Predictions of a model fitted to DFT for known or invented materials (not first-principles results):

ML-DFT-r2SCAN gives monoclinic Ca2Ge5N8 (C2, monoclinic) a Fröhlich α (electrons) of 1.25.
ML-DFT-r2SCAN predicts that monoclinic AlGa3Ge2Au4 (P2_1, monoclinic) has an elastic constant C33 of 133 GPa.